Formula  Functional  Remark  Rigid work of separation [J m⁻²]
Pt3Lu in contact with a-HfO2  ML-r2SCAN  a learned potential made the glass  2.43
Pt3Sr in contact with a-Al2O3  ML-r2SCAN  a learned potential made the glass  1.54
largely disordered Zr on amorphous ZrO2  ML-r2SCAN  a learned potential made the glass  4.52
Mn in contact with a-Al2O3, with 4.5 O/nm² at the interface  ML-r2SCAN  a learned potential made the glass  2.02
RuV in contact with a-HfSiO4, with 4.5 O/nm² at the interface  ML-r2SCAN  a learned potential made the glass  1.70
crystalline Mo3VC4 in contact with a-ZrO2  ML-r2SCAN  a learned potential made the glass  1.38
MgSi in contact with a-Al2O3, with 4.5 O/nm² at the interface  ML-r2SCAN  a learned potential made the glass  2.78
crystalline Cu in contact with a-HfSiO4  ML-r2SCAN  a learned potential made the glass  0.44